Predictions of a model fitted to DFT for known or invented materials.

[ML-r2SCAN with HSE06 band edges] tritin tetranitride (Sn3N4) [Fd-3m], H at an interstitial site, at the defect's most favorable μ limit (remark: further charges may be stable): formation energy with Fermi level in mid gap = 0.18 eV
[ML-HSE06+SOC] InAlAs (In content 75%)/In0.9375Ga0.0625As0.1875P0.8125 interface grown on InP(001) (remark: this method failed a lab check): electron barrier from the first layer into the second = 0.03 eV
[ML-DFT (r2SCAN)] titanium zinc germanide (Ti2Zn5Ge) [Pbam]: shear modulus = 71 GPa
[ML-r2SCAN+rVV10 with HSE06 band edges] La2SrZnTe5 [Cmc21], Te vacancy (remark: further charges may be stable): transition level above valence band (+1/0) = 1.17 eV
[ML-HSE06+SOC] InGaAs (In content 87.5%)/In0.125Al0.5625Ga0.3125Sb interface grown on In0.625Al0.375As(001) (remark: this method failed a lab check): hole barrier from the first layer into the second = -0.56 eV
[ML-HSE06+SOC] GaP/GaAsSb (Sb content 50%) interface grown on In0.3125Ga0.6875As(001) (remark: this method failed a lab check): electron barrier from the first layer into the second = 0.18 eV
[ML-DFT (r2SCAN)] yttrium platinum silicide (YPtSi) [P21/m]: phonon-limited resistivity at 300 K = 39.5 μΩ cm
[ML-hybrid DFT (HSE06)] indium bismuth antimonide (In4Bi3Sb) [P-43m]: predicted band gap = 0.00 eV
[ML-DFT (r2SCAN)] bismuth magnesium tantalum oxide (Bi3Mg2Ta3O14) [P1], (10-2) surface: ionization energy = 6.31 eV
[ML-DFT (r2SCAN)] Al14P8Te9 [P21]: formation energy = -0.61 eV/atom
[ML-r2SCAN+rVV10] Cs2Ga2Se3 [C2/m]: mean electron effective mass = 0.37 m_e
[ML-DFT (r2SCAN)] amorphous Al69W22Hf9 oxide (remark: a learned potential made the glass): static dielectric constant = 9.7
[ML-DFT (r2SCAN)] cadmium palladium iron oxide (CdPdFe2O6) [Cmmm]: electronic permittivity by r2SCAN = 8.7
[ML-DFT (r2SCAN)] amorphous Ti43Zn38Ge19 (remark: a learned potential made the glass): formation energy = -0.20 eV/atom
[ML-r2SCAN, from the Fermi surface] Nb2SiS4F3 [R3m]: mean plasma frequency = 1.52 eV
[ML-r2SCAN+rVV10] La3ScIn2 [Cmmm]: formation energy = -0.43 eV/atom